Calculated results with some random noise added

Task: estimate the approximate HSE06 result for Ge on Ga's site next to interstitial N in wurtzite GaN [P63mc].
Answer: E_b (energy cost of separating the pair) for Ge_Ga[1+] + N_i[0] ⇌ (Ge_Ga–N_i)[1+] 0.12 eV

Task: estimate the approximate HSE06 result for the complex formed by nitrogen on the oxygen site and lithium on the gallium site in beta-gallium(III) oxide [C2/m].
Answer: E_b (energy cost of separating the pair) for neutral pair from neutral constituents 1.73 eV

Q: What does approximate HSE06 give for the complex formed by the iron interstitial and substitutional tin in silicon?
A: The E_b (energy cost of separating the pair) for p-type limit, E_F = E_v is 0.29 eV.

Q: What does approximate HSE06 give for the complex formed by vanadium on the silicon site and a silicon-on-carbon antisite in 4H-silicon carbide?
A: The E_b (energy cost of separating the pair) for Si_C[1+] + vanadium_Si[1+] + h⁺ ⇌ (Si_C–vanadium_Si)[3+] is 1.89 eV.

Task: estimate the approximate HSE06 result for the complex formed by a silicon-on-hafnium antisite and nitrogen on the oxygen site in hafnium silicate [I4_1/amd] (remark: N_O–Si_Hf(+4) may not be converged).
Answer: E_b (energy cost of separating the pair) for N_O[4+] + Si_Hf[0] ⇌ (N_O–Si_Hf)[4+] 3.5 eV

Task: estimate the approximate HSE06 result for the complex formed by zinc on the indium site and nitrogen on the oxygen site in bixbyite indium(III) oxide [Ia-3].
Answer: E_b (energy cost of separating the pair) for neutral pair from neutral constituents 1.63 eV

Task: estimate the approximate HSE06 result for the complex formed by yttrium on the aluminum site and magnesium on the aluminum site in alpha-aluminum oxide [R-3c].
Answer: E_b (energy cost of separating the pair) for Mg_Al[1+] + Y_Al[1+] ⇌ (Mg_Al–Y_Al)[2+] 0.32 eV

Task: estimate the approximate HSE06 result for Sn on In's site next to a vacancy of O in InGaZnO4 [P2/m] (an ordered alloy).
Answer: E_b (energy cost of separating the pair) for neutral pair from neutral constituents 0.34 eV

Task: estimate the approximate HSE06 result for the complex formed by the fluorine interstitial and lutetium on the hafnium site in m-hafnia (remark: Lu_Hf–F_i(0) can rearrange into a lower defect; the host may rearrange around Lu_Hf–F_i(0); Lu_Hf–F_i can rearrange into a lower defect; the host may rearrange around F_i(0); F_i can rearrange into a lower defect).
Answer: E_b (energy cost of separating the pair) for neutral pair from neutral constituents 0.56 eV

Task: estimate the approximate HSE06 result for the complex formed by silicon on the arsenic site and selenium on the arsenic site in gallium arsenide.
Answer: E_b (energy cost of separating the pair) for Se_As[1+] + Si_As[1-] ⇌ (Se_As–Si_As)[0] 0.14 eV

Q: What does approximate HSE06 give for the complex formed by scandium on the zirconium site and nitrogen on the oxygen site in monoclinic zirconium dioxide [P2_1/c]?
A: The E_b (energy cost of separating the pair) for N_O[1-] + Sc_Zr[1-] ⇌ (N_O–Sc_Zr)[2-] is -0.16 eV.